Machine-learning estimates, not calculations

[surrogate r²SCAN+rVV10] Pt₂B(0001) [P6₃/mmc]/AuBr(001) [P4₂/ncm] interface (remark: this method failed a lab check: work of separation): ideal work of separation = 0.69 J m⁻²
[surrogate r²SCAN+rVV10] Fm-3m ZrB12(100) on Fm-3m HfB12(100): ideal work of separation = 5.72 J m⁻²
[surrogate r²SCAN+rVV10] ScTe(101̄1) [P6₃/mmc]/Fe(100) [Im3̄m] interface: ideal work of separation = 3.22 J m⁻²
[surrogate r²SCAN+rVV10] MoSi₂(101) [I4/mmm]/HfS₂(0001) [P3̄m1] interface (remark: this method failed a lab check: work of separation): ideal work of separation = 0.43 J m⁻²
[surrogate r²SCAN+rVV10] TiB₂(101̄2) [P6/mmm]/HfO₂(100) [P4₂/nmc] interface (remark: this method failed a lab check: work of separation): ideal work of separation = 2.24 J m⁻²
[surrogate r²SCAN+rVV10] I-42m V3S(110) on C2/c LuNbO4(110) (remark: this method failed a lab check: work of separation): ideal work of separation = 1.51 J m⁻²
[surrogate r²SCAN+rVV10] Hf(0001) deposited on LaGaO₃(100) (remark: this method failed a lab check: a work of adhesion's change between two substrates): ideal work of separation = 3.44 J m⁻²
[surrogate r²SCAN+rVV10] BaZnOS(011) [Cmcm]/MnTe(0001) [P6₃/mmc] interface: ideal work of separation = 0.68 J m⁻²
[surrogate r²SCAN+rVV10] GaF₃(011̄2) [R3̄c]/GdAlO₃(001) [Pnma] interface: ideal work of separation = 2.24 J m⁻²
[surrogate r²SCAN+rVV10] Cu₃Al(001) [Pmmn]/PdTe₂(0001) [P3̄m1] interface: ideal work of separation = 1.41 J m⁻²
[surrogate r²SCAN+rVV10] LaMg(110) [Pm3̄m]/PbTiO₃(110) [Pm3̄m] interface (remark: this method failed a lab check: work of separation): ideal work of separation = 3.17 J m⁻²
[surrogate r²SCAN+rVV10] Cr₂O₃(011̄2) [R3̄c]/InTaO₄(010) [P2/c] interface: ideal work of separation = 2.05 J m⁻²